Machine-learning estimates, not calculations

formula & method & remark & interfacial work of separation [J/m2] \\
\hline
tetragonal KN$_{3}$(112) on orthorhombic Sn$_{2}$S$_{3}$(001) & estimated r²SCAN+rVV10 & - & 0.3 \\
hexagonal close-packed Lu(0001) on cubic YbHg(111) & estimated r²SCAN+rVV10 & - & 2.2 \\
NiAl(110) in contact with LiTaO$_{3}$(10−10) (lithium niobate structure) & estimated r²SCAN+rVV10 & this method failed a lab check: a work of adhesion's change between two substrates & 1 \\
Pbcn W2C(101) on Fm-3m YH2(111) & estimated r²SCAN+rVV10 & - & 2.8 \\
rhombohedral Bi(0001) on cubic TmMg(110) & estimated r²SCAN+rVV10 & - & 1.5 \\
Al3Sc(111) on LiTaO3(10−10) (lithium niobate structure) & estimated r²SCAN+rVV10 & this method failed a lab check: a work of adhesion's change between two substrates & 1.3 \\
cubic V$_{3}$Ge(110) on rhombohedral CsICl$_{2}$(11-20) & estimated r²SCAN+rVV10 & this method failed a lab check: work of separation & 2.2 \\
P42/mnm CrO2(100) on Fdd2 Au2O3(010) & estimated r²SCAN+rVV10 & this method failed a lab check: work of separation & 1.5 \\
hexagonal Hf(0001) on hexagonal La$_{10}$Si$_{8}$O$_{3}$(10-10) & estimated r²SCAN+rVV10 & - & 2.7 \\
face-centered cubic Pb(100) on tetragonal W$_{2}$B(211) & estimated r²SCAN+rVV10 & - & 2.1 \\
I-42d CuAlS2(101) on P-4m2 InGaP2(100) [zincblende (110)] & estimated r²SCAN+rVV10 & - & 0.9 \\
Pnma Ni2Ge(001) on I41/a SrWO4(001) & estimated r²SCAN+rVV10 & this method failed a lab check: work of separation & 1 \\
B2 NdHg(100) on cubic V$_{3}$Sb(100) & estimated r²SCAN+rVV10 & - & 2.9 \\
P-3m1 SrMg2N2(0001) on F-43m YNiSb(110) & estimated r²SCAN+rVV10 & - & 1.4 \\
hexagonal SrAg$_{5}$(0001) on trigonal Ho$_{2}$O$_{2}$Se(0001) & estimated r²SCAN+rVV10 & this method failed a lab check: work of separation & 1 \\
tetragonal FeNi(101) on orthorhombic HfSi$_{2}$(010) & estimated r²SCAN+rVV10 & - & 4.2 \\
orthorhombic Zr$_{2}$Se(010) on orthorhombic Nb$_{3}$B$_{4}$(101) & estimated r²SCAN+rVV10 & - & 3.9 \\
orthorhombic TaVO$_{5}$(100) on rhombohedral InSe(0001) & estimated r²SCAN+rVV10 & - & 0.1 \\
monoclinic TaSe$_{3}$(001) on monoclinic HgCdO$_{2}$(11-1) & estimated r²SCAN+rVV10 & this method failed a lab check: work of separation & 0.6 \\
hexagonal Mg(10-10) on tetragonal Ir$_{3}$Si(101) & estimated r²SCAN+rVV10 & - & 3.5 \\
I-42d SiO2(001) on Pnma SrGd2O4(001) & estimated r²SCAN+rVV10 & - & 2.1 \\
monoclinic LaTaO$_{4}$(001) on marcasite-type OsSb$_{2}$(110) & estimated r²SCAN+rVV10 & - & 0.6 \\
cubic FeNi$_{3}$(111) on rhombohedral LiPb(10-11) & estimated r²SCAN+rVV10 & - & 2.1 \\
monoclinic Ni$_{3}$Sn$_{4}$(20-1) on hexagonal Ti$_{2}$GaC(0001) & estimated r²SCAN+rVV10 & - & 3.7 \\
Na(110) on WC-ended W2C(110) (ζ-Fe2N structure) & estimated r²SCAN+rVV10 & this method has passed no lab check, and failed one on pairs that react & 1.5 \\
Fm-3m SrO(100) on Fm-3m NaBr(110) & estimated r²SCAN+rVV10 & - & 0.4 \\
hexagonal YB$_{2}$(10-10) on hexagonal ZnO(0001)A & estimated r²SCAN+rVV10 & this method failed a lab check: work of separation & 3.8 \\
Cu3Au-type VIr$_{3}$(100) on orthorhombic CoGe$_{2}$(201) & estimated r²SCAN+rVV10 & - & 4.6 \\
L12 PaIr$_{3}$(110) on rhombohedral BaTiO$_{3}$(11-20) & estimated r²SCAN+rVV10 & this method failed a lab check: work of separation & 2.4 \\
hexagonal PtSn(10-10) on cubic MgRh$_{2}$O$_{4}$(111) & estimated r²SCAN+rVV10 & this method failed a lab check: work of separation & 2.5 \\
P21/m TaS3(10-2) on Fm-3m PbTe(100) & estimated r²SCAN+rVV10 & this method failed a lab check: work of separation & 0.2 \\
cubic SrSe(100) on tetragonal KN$_{3}$(001) & estimated r²SCAN+rVV10 & - & 0.4 \\